Output of a DFT surrogate for possibly hypothetical materials:

formula & symmetry & system & theory & remark & result \\
\hline
BiAl2Te4 & P4/nnc & Te on Bi's site & ML-HSE06 & further charges may be stable & transition level above valence band (0/-1) 1.1 eV \\
NiRhPt$_2$ & Cmmm & (021)-oriented surface & ML-r2SCAN & - & surface energy 2.1 J/m² \\
FeCoTeO$_6$ & P4$_2$nm & - & ML-r2SCAN+U & - & bulk modulus 210 GPa \\
Cu(S$_2$)F & C222$_1$ & - & ML-r2SCAN+U & - & formation energy -0.7 eV per atom \\
MnScAlO$_4$ & Pnma & (102)-oriented surface, from the bulk band edges & ML-r2SCAN+U & - & ionization energy 5.1 eV \\
Ti$_{12}$Zn$_3$Sn & Pmmm & - & ML-r2SCAN & - & predicted band gap 0.0 eV \\
a-Al$_{36.4}$La$_{9.1}$O$_{27.3}$N$_{27.3}$ & - & - & ML-r2SCAN with HSE06's shift & a learned potential made the glass; this method failed a lab check & predicted Tauc gap 4.1 eV \\
MgCrO4·11H2O & P-1 & - & ML-r2SCAN+rVV10 & - & electron effective mass 28 electron masses \\
a-Se-Ge-As (30 at.% Ge and 14 at.% As, balance Se) & - & - & an ML model of a learned potential & - & density 4.3 g/cm³ \\
LiBa$_4$CaSi$_8$La$_4$S$_{28}$ & Cm & - & ML-PBEsol & - & shear modulus 15 GPa \\
amorphous tantalum silicon niobium yttrium oxide (Ta$_{0.56}$Si$_{0.21}$Nb$_{0.14}$Y$_{0.09}$O$_{2.305}$) & - & - & ML-r2SCAN & a learned potential made the glass & static dielectric constant 15 \\
Sr$_3$TeO$_6$ & R-3 & - & ML-r2SCAN+U & - & electron effective mass 0.5 electron masses \\